Surrogate-model predictions

Q: What does surrogate HSE06 give for Te at a site normally held by O immediately neighbouring Li at a site normally held by Hf in monoclinic HfO2 (P21/c)?
A: The binding energy (positive if they attract) (Fermi level at the host's own trapped hole's level) is 4.14 eV.

Task: estimate the surrogate HSE06 result for Cd occupying one Zr site paired with the Ca-on-Zr substitution at nearest-neighbour distance in Hf0.5Zr0.5O2 in hafnia's polar orthorhombic form, with Hf and Zr in alternate (001) planes.
Answer: Fermi-level-dependent binding energy at the conduction band's bottom -0.54 eV

Q: What does estimated HSE06 give for the first-neighbour pair formed by Co at an interstitial site and substitutional O on the N site in orthorhombic Si2N2O?
A: The fixed-charge binding energy (q = -1) is 2.06 eV.

Task: estimate the ML-estimated HSE06 result for P on Ca's site next to P on Ca's site in CaF2 (Fm-3m).
Answer: energy gain upon P_Ca(-3) + P_Ca(-1) → P_Ca–P_Ca(-4) 1.95 eV

Task: estimate the ML-predicted HSE06 result for a H interstitial beside Te at a Ge site in germanium.
Answer: fixed-charge binding energy for Te_Ge(+2) + H_i(-1) → Te_Ge–H_i(+1) 1.3 eV

Q: What does ML-HSE06 give for the nearest-neighbour pair of one K atom in an interstitial position and the N interstitial in wurtzite AlN?
A: The complex binding energy, K_i(+1) + N_i(-3) → K_i–N_i(-2) is 2.49 eV.

Q: What does estimated HSE06 give for the nearest-neighbour pair of a single H interstitial and interstitial Li in monoclinic ZrO2 (P21/c)?
A: The binding energy at E_F = mid-gap is -0.04 eV.

Task: estimate the ML-predicted HSE06 result for a Cl_C substitution paired with Mg in place of one C atom in diamond.
Answer: binding energy (positive if they attract) (between neutral defects) 6.83 eV

Task: estimate the ML-HSE06 result for a complex of Si substituting for As and the Na_Ga substitutional defect at nearest-neighbour separation in zinc-blende GaAs (F-43m) (remark: shallow levels aren't counted).
Answer: transition level above valence band (-1/-2) 0.7 eV

Q: What does ML-HSE06 give for S in place of one C atom next to Se replacing a C atom in 4H-SiC?
A: The binding energy associated with S_C(+2) + Se_C(0) → S_C–Se_C(+2) is 0.09 eV.

Q: What does surrogate HSE06 give for a nearest-neighbor pair of a V_La vacancy and a C_O substitution in hexagonal La2O3?
A: The Fermi-level-dependent binding energy at mid-gap is 4.43 eV.

Task: estimate the surrogate HSE06 result for Li on Al's site next to Si on Al's site in zinc-blende AlAs (remark: shallow levels aren't counted).
Answer: transition level for +1/0 relative to the VBM 0.06 eV

Task: estimate the ML-estimated HSE06 result for the Ta_Ga–V_Ga complex with charge -1 in β-Ga2O3.
Answer: migration barrier 2.73 eV

Q: What does estimated HSE06 give for the N_S-Na_i pair in 2H-WS2?
A: The energy lowering upon pairing, N_S(-1) + Na_i(+1) → N_S–Na_i(0) is 0.77 eV.

Q: What does surrogate HSE06 give for Ti on Mg's site next to Zr on Mg's site in MgO (Fm-3m) (remark: shallow levels aren't counted)?
A: The transition level above valence band (+1/0) is 5.55 eV.

Task: estimate the ML-HSE06 result for the V_O-Li_i pair in rutile GeO2.
Answer: binding energy (Fermi level at mid-gap) -0.53 eV